Calculated results with some random noise added

We ran approximate DFT-HSE06 on a defect pair of substitutional In on the Hf site and substitutional Si on the Hf site (InHf–SiHf) in m-hafnium dioxide and found that its E_bind (In_Hf[−] + Si_Hf[0] ⇌ (In_Hf–Si_Hf)[−], > 0 is attractive) is 0.13 eV.

We ran approximate DFT-HSE06 on Ag on Zn's site next to Sn on Zn's site in wurtzite ZnO (P63mc) and found that its E_bind (p-type limit, E_F = E_v, > 0 is attractive) is -0.58 eV.

We ran approximate DFT-r2SCAN on interstitial Au (Au_i) diffusion in zinc-blende cadmium(II) telluride (singly positive) and found that its three-dimensional migration energy is 0.94 eV.

When a defect pair of substitutional C on the Si site and a missing O atom (CSi–VO) in quartz (silicon dioxide) (#154) is calculated with approximate DFT-HSE06 (remark: C_Si–v_O(0) may not be converged; C_Si–v_O(0) has rearranged away from the named sites), the (0/−) thermodynamic transition level below the conduction band edge is 1.3 eV.

We ran approximate DFT-HSE06 on a defect pair of substitutional Be on the B site and substitutional Si on the B site (BeB–SiB) in h-boron nitride (#194) and found that its E_bind (Be_B[−] + Si_B[+] ⇌ (Be_B–Si_B)[0], > 0 is attractive) is 1.18 eV.

We ran approximate DFT-r2SCAN on Nb migration by the vacancy mechanism in SnO2 (P42/mnm) (rutile, on Sn's site, paired with a vacancy of Sn, charge -3) and found that its [0 0 1] migration barrier is 3.7 eV.

When a defect pair of substitutional Zn and Cr at an interstitial site (Zn_Si–Cr_i) in diamond cubic elemental silicon (#227) is calculated with approximate DFT-HSE06, the E_bind (neutral pair from neutral constituents, > 0 is attractive) is 2.67 eV.

We ran approximate DFT-HSE06 on a defect pair of substitutional B on the Be site and substitutional F on the O site (BBe–FO) in alpha-beryllia (remark: B_Be–F_O can rearrange into a lower defect) and found that its E_bind (neutral pair from neutral constituents, > 0 is attractive) is 3.12 eV.

When N migration by the interstitial mechanism in Au (Fm-3m) (fcc) is calculated with approximate DFT-r2SCAN, the three-dimensional migration energy is 0.8 eV.

We ran approximate DFT-HSE06 on La vacancy in rhombohedral LaAlO3 (R-3c) and found that its (+/0) thermodynamic transition level below the conduction band edge is 5.51 eV.

We ran approximate DFT-HSE06 on a defect pair of substitutional N on the O site and the Ga self-interstitial (N_O–Ga_i) in beta-gallia (#12) and found that its E_bind (N_O[−] + Ga_i[3+] ⇌ (N_O–Ga_i)[2+], > 0 is attractive) is 2.36 eV.

We ran approximate DFT-HSE06 on interstitial Sn (Sn_i) diffusion in zinc-blende aluminium arsenide (net charge 0) and found that its three-dimensional migration energy is 1.03 eV.

When a defect pair of substitutional Be on the Al site and substitutional Ge on the Al site (BeAl–GeAl) in wurtzite aluminium nitride (#186) is calculated with approximate DFT-HSE06, the (0/2−) thermodynamic transition level below the conduction band edge is 0.21 eV.

We ran approximate DFT-HSE06 on He migration by the interstitial mechanism in SnO (P4/nmm) (tetragonal, charge 0) and found that its migration barrier in the (0 0 1) plane is 0.19 eV.

We ran approximate DFT-r2SCAN on Na migration by the interstitial mechanism in ZrO2 (P42/nmc) (tetragonal, charge +1) (remark: With this defect the whole of the smaller supercell can distort from the tetragonal structure, and fall in r2SCAN by 0.2 eV; The lowest form's or the saddle's largest moves, in the smaller cell and then in HSE06, add up to over 0.8 Å, so HSE06's value is less sure) and found that its three-dimensional migration energy is 2.51 eV.

We ran approximate DFT-HSE06 on a defect pair of substitutional Be on the Ga site and substitutional S on the As site (BeGa–SAs) in CuAu-type In0.5Ga0.5As (atomically ordered alloy) and found that its E_bind (Be_Ga[−] + S_As[+] ⇌ (Be_Ga–S_As)[0], > 0 is attractive) is 0.18 eV.

We ran approximate DFT-r2SCAN on interstitial Fe (Fe_i) diffusion in rock-salt magnesia (net charge 0, unpaired electrons: 2) and found that its three-dimensional migration energy is 0.15 eV.

When a defect pair of substitutional Mg on the Zn site and substitutional W on the In site (MgZn–WIn) in indium gallium zinc oxide (#10) (atomically ordered alloy) is calculated with approximate DFT-HSE06, the (2+/+) thermodynamic transition level above the valence band edge is 2.58 eV.

When a defect pair of substitutional Ti on the Mo site and a missing Mo atom (TiMo–VMo) in 2H-molybdenum(IV) sulfide is calculated with approximate DFT-HSE06, the (0/−) thermodynamic transition level above the valence band edge is -0.98 eV.

When a defect pair of substitutional Ge on the Y site and substitutional N on the O site (GeY–NO) in cubic yttrium(III) oxide is calculated with approximate DFT-HSE06, the (3+/+) thermodynamic transition level below the conduction band edge is 3.58 eV.

We ran approximate DFT-HSE06 on a defect pair of a missing O atom and H at an interstitial site (v_O–H_i) in cubic scandium(III) oxide (#206) (remark: the atom fills the vacancy) and found that its E_bind (neutral pair from neutral constituents, > 0 is attractive) is 3.64 eV.

We ran approximate DFT-HSE06 on a defect pair of substitutional F on the C site and a missing Si atom (FC–VSi) in 4H-carborundum (#186) and found that its (+/0) thermodynamic transition level above the valence band edge is 1.5 eV.

We ran approximate DFT-HSE06 on a defect pair of substitutional N and substitutional S (NGe–SGe) in α-germanium and found that its E_bind (n-type limit, E_F = E_c, > 0 is attractive) is 1.76 eV.

We ran approximate DFT-HSE06 on a defect pair of substitutional O on the Se site and substitutional Re on the W site (OSe–ReW) in 2H-tungsten(IV) selenide (#194) and found that its (0/−) thermodynamic transition level below the conduction band edge is 0.14 eV.